Machine-learning estimates, not calculations

We ran ML-r2SCAN on interstitial Al, q = -1 in Y2O3 (Ia-3) (bixbyite) and found that its migration energy is 1.36 eV.

We ran surrogate HSE06 on the Zn_i defect next to the O monovacancy in wurtzite ZnO and found that its binding energy associated with v_O(+2) + Zn_i(+2) → v_O–Zn_i(+4) is -1.57 eV.

When the Nb_Si substitutional defect with the Zn-on-Si substitution as its nearest neighbour in α-quartz SiO2 is calculated with estimated HSE06 (remark: shallow levels aren't counted), the location of ε(+1/0) above the valence band edge is 1.08 eV.

We ran ML-HSE06 on a complex of arsenic replacing a silicon atom and a carbon atom at an interstitial site in β-Si3N4 (remark: shallow levels aren't counted) and found that its transition level below conduction band (+2/+1) is 4.67 eV.

When Al on Hf's site next to P on Hf's site in monoclinic HfO2 is calculated with estimated HSE06, the neutral binding energy is 4.16 eV.

When Pd on Si's site next to Se on Si's site in Si-I is calculated with ML-estimated HSE06, the association energy for Pd_Si(0) + Se_Si(+2) → Pd_Si–Se_Si(+2) is 1.06 eV.

When the nearest-neighbour pair of a single Na atom replacing In and the Li-on-In substitution in bixbyite In2O3 (Ia-3) is calculated with ML-predicted HSE06 (remark: shallow levels aren't counted), the distance of the 0/-1 level below the conduction band is 1.43 eV.

When Sn(C) diffusing via V(C), q = -2 in SiC (F-43m) (3C) is calculated with ML-r2SCAN, the diffusion barrier is 5.32 eV.

We ran ML-HSE06 on a complex of Mn in place of one Al atom and a missing Al atom in wurtzite AlN and found that its energy released by the reaction Mn_Al(-1) + v_Al(-2) → Mn_Al–v_Al(-3) is -0.01 eV.

We ran ML-estimated HSE06 on a complex of copper at a tungsten site and an extra, interstitial nitrogen atom in 2H-WS2 (P63/mmc) (remark: shallow levels aren't counted) and found that its location of ε(-1/-2) above the valence band edge is 0.86 eV.

When an extra Cr atom between lattice sites next to Sr substituting for La in hexagonal La2O3 is calculated with estimated HSE06, the defect-pair binding energy for Sr_La(-1) + Cr_i(-1) → Sr_La–Cr_i(-2) is 0.1 eV.

When Li substituting Sc and migrating via a Sc vacancy, q = -5 in bixbyite Sc2O3 is calculated with ML-estimated HSE06, the migration energy is 1.88 eV.

When Li replacing a Cd atom beside substitutional C on the Te sublattice in zinc-blende CdTe (F-43m) is calculated with ML-HSE06 (remark: shallow levels aren't counted), the transition level for +1/-1 relative to the VBM is 0.33 eV.

When C on the In site paired with substitutional Ga on the P sublattice in cubic InP (F-43m) is calculated with ML-HSE06, the binding energy when E_F lies at mid-gap is 1.36 eV.

We ran ML-predicted HSE06 on a nearest-neighbor pair of substitutional tantalum on the silicon sublattice and a Sn_Si substitution in Si2N2O (Cmc21) and found that its pair binding energy (Sn_Si(0) + Ta_Si(-1) → Sn_Si–Ta_Si(-1)) is 1.38 eV.

We ran ML-estimated HSE06 on zirconium-site sodium complexed with interstitial vanadium in m-ZrO2 and found that its binding energy (positive if they attract) (Na_Zr(-1) + vanadium_i(+3) + h⁺ → Na_Zr–vanadium_i(+3)) is 1.52 eV.

When Se migration by the vacancy mechanism in SrTiO3 (I4/mcm) (tetragonal, on O's site, paired with a vacancy of O, charge 0) is calculated with surrogate HSE06, the rate-limiting migration barrier is 2.4 eV.

We ran ML-predicted r2SCAN on interstitial Hf diffusion in ZnTe (F-43m) (zinc-blende, charge +2) and found that its energy barrier for diffusion (excluding formation) is 1.5 eV.

When the C_i-Co_i pair in diamond (C) is calculated with ML-predicted HSE06, the binding energy of the pair in charge state +1 is 2.25 eV.

When B on Ga's site next to La on Ga's site in zinc-blende GaAs is calculated with ML-estimated HSE06, the binding energy with the Fermi level at the valence band's top is 0.28 eV.

We ran surrogate HSE06 on B at a W site paired with a F atom at an interstitial site in bulk 2H-WSe2 and found that its pair binding energy at total charge -3 is -0.61 eV.

We ran ML-r2SCAN on the 0 state of Mn(i) in zinc-blende BAs and found that its diffusion barrier is 1.81 eV.

We ran estimated HSE06 on a Na_Mo substitution next to tin at a molybdenum site in molybdenite (MoS2) (P63/mmc) and found that its binding energy (positive if they attract) (Na_Mo(-2) + Sn_Mo(-1) → Na_Mo–Sn_Mo(-3)) is 0.1 eV.

When a missing N atom beside substitutional Nb on the B sublattice in hexagonal BN is calculated with ML-HSE06, the binding energy (positive if they attract) (Fermi level at the valence band's top) is 0.4 eV.

When the Mn interstitial carrying total charge +3 in MgO (Fm-3m) (rock-salt) is calculated with ML-predicted r2SCAN, the migration barrier is 0.93 eV.

When a single Ag atom replacing Ti immediately neighbouring Al on the Ti sublattice in anatase TiO2 is calculated with ML-HSE06 (remark: shallow levels aren't counted), the transition level for -1/-2 relative to the VBM is 1.28 eV.

When the nearest-neighbour pair of the Ga monovacancy and the V_Ga defect in zinc-blende GaP is calculated with ML-predicted HSE06, the pair binding energy at total charge -3 is 0.28 eV.

When the 1NN complex of Li occupying one Cu site with an extra Ni atom between lattice sites in cuprite Cu2O is calculated with estimated HSE06 (remark: shallow levels aren't counted), the +1/0 level below the conduction band minimum is 1.1 eV.

When the nearest-neighbour configuration of a single Si vacancy and substitutional Ge on the Hf site in HfSiO4 (I41/amd) is calculated with estimated HSE06, the binding energy (positive if they attract) (Ge_Hf(0) + v_Si(-4) → Ge_Hf–v_Si(-4)) is 0.73 eV.

When an interstitial Ge atom and the P-on-Ge substitution on neighbouring sites in germanium is calculated with estimated HSE06, the association energy for P_Ge(+1) + Ge_i(0) + e⁻ → P_Ge–Ge_i(0) is 0.8 eV.

We ran ML-r2SCAN on S in interstitial configuration with charge -2 in orthorhombic YF3 and found that its hopping barrier for long-range diffusion is 1.12 eV.

We ran estimated HSE06 on the V_O-Be_i pair in θ-Al2O3 (remark: shallow levels aren't counted) and found that its +1/0 ionization level above the VBM is 5.44 eV.